Estimated by a model fitted to DFT

Li(110)/CuInO$_2$(11$\bar{2}$0) was studied in ML-predicted r²SCAN+rVV10 (remark: this method failed a lab check: work of separation), where its work of separation W$_{sep}$ equals 2.35 J/m^2.
LiTa$_3$O$_8$(110)/InF$_3$(10$\bar{1}$4) was studied in ML-predicted r²SCAN+rVV10, where its work of separation W$_{sep}$ equals 1.07 J/m^2.
Within ML-predicted r²SCAN+rVV10, Mo$_3$B$_2$(100)/SrTl(110) is found to have a work of separation W$_{sep}$ of 2.34 J/m^2.
Within ML-predicted r²SCAN+rVV10, ThN(100)/K$_2$Pt(110) (remark: this method failed a lab check: work of separation) is found to have a work of separation W$_{sep}$ of 1.07 J/m^2.